ScCuBaTe<sub>3</sub> (Cmcm) by an ML model of a calculation of effective masses (r2SCAN on HSE06's structure, without spin-orbit coupling) → mean hole mass 0.36 mₑ
GaMg<sub>2</sub>LiTe<sub>4</sub> (I-42m) by ML-HSE06 with spin-orbit coupling where it matters, averaged at 300 K, over all directions → mean hole mass in HSE06 0.78 mₑ
AgAlBa<sub>2</sub>Te<sub>2</sub>Se<sub>2</sub> (P1) by ML-HSE06 with spin-orbit coupling where it matters, averaged at 300 K, over all directions → mean hole mass in HSE06 0.59 mₑ
PdCrO4 (C2/c) by ML-r2SCAN+rVV10 → hole mass 2.70 m_e
ZrMgBaF<sub>8</sub> (Cm) by ML-DFT-r2SCAN → hole mass 16.1 m_e
InAc<sub>2</sub>LiS<sub>5</sub> (Cmc2<sub>1</sub>), carriers: holes by ML-HSE06 with spin-orbit coupling where it matters, averaged at 300 K, over all directions → mean hole mass in HSE06 1.13 mₑ
K4Ag2AsP (Amm2) by ML-r2SCAN+rVV10 → hole mass 2.95 m_e
MnYRbBr<sub>6</sub> (P312) by ML-r2SCAN+U+rVV10 → hole mass 8.6 m_e
Co<sub>2</sub>InScO<sub>6</sub> (R3m) by ML-DFT-r2SCAN → hole mass 5.8 m_e
CsBi (Pm-3m) by ML-DFT-r2SCAN → hole mass 0.51 m_e
ZnReF6 (R-3) by ML-DFT-r2SCAN → hole mass 11.8 m_e
C<sub>14</sub>H<sub>15</sub>N<sub>5</sub>O<sub>6</sub> (Pc) by ML-DFT-r2SCAN → hole mass 9.4 m_e
Al<sub>3</sub>EuPb<sub>2</sub>O<sub>8</sub> (Pn-3m) by ML-DFT-r2SCAN → hole mass 7.3 m_e
Ge10H6Br2O4 (C2/c) by ML-r2SCAN+rVV10 → hole mass 1.00 m_e
Sr3Mn2Ga2CoPtO12 (I-4) by ML-r2SCAN+U → hole mass 7.4 m_e
IrCdNaCl<sub>6</sub> (P312) by ML-r2SCAN+rVV10 → hole mass 4.0 m_e